# Estimates from a network trained on simulations for known or invented materials

[ML-r²SCAN] TiV6W [Amm2]: sound velocity vT (shear mode) = 2.71 km s⁻¹